Within ML-r2SCAN meta-GGA, paired Cu-on-Sb and Sb-on-Cu antisites in Cu6SbN8 [Fm-3m, no. 225] (charge: 0) is found to have an energy required to interchange two atoms on nearby lattice sites of 1.58 eV. Within ML-r2SCAN meta-GGA, paired Pt-on-O and O-on-Pt antisites in Pt16O7 [Fddd, no. 70] (charge: 0) is found to have an energy required to interchange two atoms on nearby lattice sites of 1.42 eV. Paired Ti-on-B and B-on-Ti antisites in Ru3Ti2B2 [Cmmm, no. 65] (charge: 0) was studied in ML-r2SCAN meta-GGA, where its energy required to interchange two atoms on nearby lattice sites equals 3.64 eV. Within ML-r2SCAN meta-GGA, As and Zn on each other's sites in ZnGa4AlAs6 [P-4m2] (charge: 0) is found to have an energy required to interchange two atoms on nearby lattice sites of 1.79 eV. Within ML-r2SCAN meta-GGA, Ir and Cd on each other's sites in Li2CdIrF8 [Cmmm] (charge: 0) is found to have an energy required to interchange two atoms on nearby lattice sites of 1.29 eV. Within ML-r²SCAN+rVV10, paired Cs-on-U and U-on-Cs antisites in Cs5U2O4HCl8 [Immm, no. 71] (charge: 0) is found to have an energy required to interchange two atoms on nearby lattice sites of 4.60 eV. Within ML-r²SCAN+rVV10, paired Ag-on-Pr and Pr-on-Ag antisites in Ag2PrAlTe4 [I-42m, no. 121] (charge: 0) is found to have an energy required to interchange two atoms on nearby lattice sites of 1.40 eV. Paired Ta-on-Sn and Sn-on-Ta antisites in TaSn4 [I41/acd, no. 142] (charge: 0) was studied in ML-r2SCAN meta-GGA, where its energy required to interchange two atoms on nearby lattice sites equals 2.51 eV. Within ML-r2SCAN meta-GGA, paired Hf-on-Si and Si-on-Hf antisites in HfSi (hafnium monosilicide) [F-43m, no. 216] (charge: 0) is found to have an energy required to interchange two atoms on nearby lattice sites of 3.91 eV. Within ML-r2SCAN meta-GGA, paired Te-on-S and S-on-Te antisites in Ga2Te2S6 [Pc, no. 7] (charge: 0) is found to have an energy required to interchange two atoms on nearby lattice sites of 0.35 eV. Within ML-r²SCAN+rVV10, paired Zn-on-S and S-on-Zn antisites in ZnS (zinc sulfide) [P63mc, no. 186] (charge: 0) is found to have an energy required to interchange two atoms on nearby lattice sites of 7.74 eV. Within ML-r2SCAN meta-GGA, paired Ti-on-C and C-on-Ti antisites in HfTi2WC4 [P63/mmc, no. 194] (charge: 0) is found to have an energy required to interchange two atoms on nearby lattice sites of 9.34 eV. Within ML-r2SCAN meta-GGA, paired La-on-W and W-on-La antisites in La2WO5(O2) [P1, no. 1] (charge: 0) is found to have an energy required to interchange two atoms on nearby lattice sites of 3.01 eV. Paired Mg-on-Ir and Ir-on-Mg antisites in Mg3IrIn3 [P63/mmc, no. 194] (charge: 0) was studied in ML-r2SCAN meta-GGA, where its energy required to interchange two atoms on nearby lattice sites equals 1.58 eV. Ga and Mg on each other's sites in ScMgGa [P-62m] (charge: 0) was studied in ML-r2SCAN meta-GGA, where its energy required to interchange two atoms on nearby lattice sites equals 1.09 eV. Within ML-r2SCAN meta-GGA, paired Ag-on-Ni and Ni-on-Ag antisites in AgNi3B2 [P6422, no. 181] (charge: 0) is found to have an energy required to interchange two atoms on nearby lattice sites of 1.24 eV.